Machine-learning estimates, not calculations

When Pm-3n V3Si(100) on Fm-3m SnTe(110) is calculated with ML-estimated r²SCAN+rVV10 (remark: this method failed a lab check: work of separation), the W_sep is 2.2 J/m^2.
When C2/m Ni3Sn4(100) on I4/mmm Sr3Ti2O7(001) is calculated with ML-estimated r²SCAN+rVV10 (remark: this method failed a lab check: work of separation), the W_sep is 1.5 J/m^2.
When a NiSi (011) [Pnma]/Lu (101̄1) [P6₃/mmc] stack is calculated with ML-estimated r²SCAN+rVV10, the W_sep is 3.7 J/m^2.
We ran ML-estimated r²SCAN+rVV10 on a NaBr (100) [Fm3̄m]/PbF₄ (001) [I4/mmm] stack and found that its W_sep is 0.5 J/m^2.
We ran ML-estimated r²SCAN+rVV10 on a Mn₅Ge₃ (101̄0) [P6₃/mcm]/NbTe₂ (101̄) [C2/m] stack and found that its W_sep is 0.9 J/m^2.
We ran ML-estimated r²SCAN+rVV10 on an Au (111) [Fm3̄m]/SrCuAs (0001) [P6₃/mmc] stack (remark: this method failed a lab check: work of separation) and found that its W_sep is 1.3 J/m^2.
When an YB₂ (101̄1) [P6/mmm]/BaAg₂ (011) [Imma] stack is calculated with ML-estimated r²SCAN+rVV10, the W_sep is 1.4 J/m^2.
We ran ML-estimated r²SCAN+rVV10 on a CrO₂ (110) [P4₂/mnm]/Sr (101̄1) [P6₃/mmc] stack and found that its W_sep is 3.4 J/m^2.
We ran ML-estimated r²SCAN+rVV10 on P42/mnm SnO2(110) on Cmce KO(010) and found that its W_sep is 0.8 J/m^2.
We ran ML-estimated r²SCAN+rVV10 on I41/amd Mo2N(100) on P63/mmc Ti(0001) and found that its W_sep is 5 J/m^2.
When a WB₂ (0001) [P6₃/mmc]/Ni₃Sn₄ (100) [C2/m] stack is calculated with ML-estimated r²SCAN+rVV10, the W_sep is 3.8 J/m^2.
When an IrO₂ (100) [P4₂/mnm]/KMgF₃ (110) [Pm3̄m] stack is calculated with ML-estimated r²SCAN+rVV10 (remark: this method failed a lab check: work of separation), the W_sep is 1.8 J/m^2.
When a V₅Si₃ (101) [I4/mcm]/YPt₃ (111) [Pm3̄m] stack is calculated with ML-estimated r²SCAN+rVV10, the W_sep is 3.9 J/m^2.
We ran ML-estimated r²SCAN+rVV10 on a Mo₂C (010) [Pbcn]/CsPbBr₃ (110) [Pm3̄m] stack (remark: this method failed a lab check: work of separation) and found that its W_sep is 1.2 J/m^2.
We ran ML-estimated r²SCAN+rVV10 on a SrF₂ (111) [Fm3̄m]/CaGa₄O₇ (110) [C2/c] stack and found that its W_sep is 1 J/m^2.
When P63/mmc MoS2(0001) on R-3m KTbS2(0001) is calculated with ML-estimated r²SCAN+rVV10, the W_sep is 0.2 J/m^2.
When a PrHg (100) [Pm3̄m]/CuInS₂ (101) [I4̄2d] stack is calculated with ML-estimated r²SCAN+rVV10 (remark: this method failed a lab check: work of separation), the W_sep is 2.6 J/m^2.
We ran ML-estimated r²SCAN+rVV10 on a Fe₃Si (110) [Fm3̄m]/NiTe₂ (0001) [P3̄m1] stack and found that its W_sep is 1.6 J/m^2.
When a HfRu (110) [Pm3̄m]/Sn (100) [I4₁/amd] stack is calculated with ML-estimated r²SCAN+rVV10, the W_sep is 2.6 J/m^2.
We ran ML-estimated r²SCAN+rVV10 on a Ba₂OTe (001) [P4/nmm]/Sb₂S₃ (100) [Pnma] stack and found that its W_sep is 0.3 J/m^2.
When P63/mmc Nd(0001) on P4/mmm MnPt(101) is calculated with ML-estimated r²SCAN+rVV10, the W_sep is 2.8 J/m^2.
We ran ML-estimated r²SCAN+rVV10 on Fm-3m Ca(111) on P63/mmc Cr2AlC(0001) and found that its W_sep is 2.5 J/m^2.
When a Pt (110) [Fm3̄m]/MgSc₂S₄ (110) [Fd3̄m] stack is calculated with ML-estimated r²SCAN+rVV10 (remark: this method failed a lab check: work of separation), the W_sep is 2.2 J/m^2.
When C2/c Pd5B2(100) on P63/mmc WSe2(0001) is calculated with ML-estimated r²SCAN+rVV10 (remark: this method failed a lab check: work of separation), the W_sep is 1 J/m^2.